Estimated by a model fitted to DFT

Within estimated HSE06, the P_O-Sb_Sn complex in cassiterite (SnO2) is found to have a binding energy of the complex (P_O[5+] + Sb_Sn[+] -> (P_O-Sb_Sn)[6+], > 0 is attractive) of -1.22 eV.
The H_i-K_i complex in diamond (C) was studied in ML-predicted HSE06, where its binding energy of the complex (E_F at the CBM, > 0 is attractive) equals 2.03 eV.
Within surrogate HSE06, the Al_Zr-Cd_Zr complex in baddeleyite (ZrO2) is found to have a binding energy of the complex (neutral pair from neutral constituents, > 0 is attractive) of 1.22 eV.
Within ML-HSE06, Sn on Si's site next to interstitial Be in β-Si3N4 in P63/m is found to have a binding energy of the complex (E_F at midgap, > 0 is attractive) of 1.18 eV.